Estimated by a model fitted to DFT

| Compound | System | Functional | Association energy for Fermi energy at the valence band edge (> 0 is attractive) [eV] |
|---|---|---|---|
| 4H-carborundum | chlorine-scandium pair (ClC–ScSi) | surrogate hybrid DFT (HSE06) | 1.81 |